At the ML-DFT-HSE06 level, Mo$_5$N$_4$ (#65) shows an estimated E$_g$ of 0.0 eV.
According to ML-DFT-HSE06, HfLi$_4$Te$_4$ (#121) has an estimated E$_g$ of 3.0 eV.
According to ML-DD-r2SCANH with spin-orbit coupling, Tl4SnGeSe8 (P42/mnm) has an estimated E$_g$ of 1.4 eV.
According to ML-DFT-HSE06, CrIn$_3$Se$_6$ (#146) has an estimated E$_g$ of 1.2 eV.
According to ML-DFT-HSE06, PtTl$_2$Cs$_2$Se$_6$ (#12) has an estimated E$_g$ of 1.4 eV.
According to ML-DFT-HSE06, ZrScSbO$_6$ (#149) has an estimated E$_g$ of 4.9 eV.
At the ML-DFT-HSE06 level, Rb5IO6 (C2/m) shows an estimated E$_g$ of 3.2 eV.
According to ML-GW (G0W0 from r2SCAN), Ta$_2$SbO$_6$F (#74) has an estimated E$_g$ of 3.8 eV.
At the ML model of an optimally tuned hybrid with spin-orbit coupling level, CdMg$_4$S$_5$ (#119) shows an estimated E$_g$ of 4.7 eV.
At the ML-DFT-HSE06 level, Sn$_2$MgSrO$_6$ (#146) shows an estimated E$_g$ of 4.1 eV.
At the ML-DD-r2SCANH with spin-orbit coupling level, CaK$_2$S$_2$ (#15) shows an estimated E$_g$ of 5.1 eV.
At the ML-DFT-HSE06 level, SnRb$_2$P$_2$ (#72) shows an estimated E$_g$ of 2.1 eV.